K5InSe4 (I-4) by ML-r²SCAN and r²SCAN+rVV10 → static relative permittivity 7
interface of ZnCdSe (Zn content 50%) with Hg0.6875Mg0.3125S0.375Se0.625 on a (001) InP substrate by ML-HSE06+SOC (remark: this method failed a lab check) → CBM of Hg0.6875Mg0.3125S0.375Se0.625 relative to Zn0.5Cd0.5Se -0.8 eV
non-crystalline Si0.51La0.31Al0.18O1.13N0.42 by ML-r2SCAN (remark: a learned potential made the glass) → low-frequency dielectric constant 13
Im-3m V(110) on P6222 CrSi2(10-10) by ML-r²SCAN+rVV10 (remark: this method failed a lab check) → ideal work of separation (W_sep) 5.0 J/m²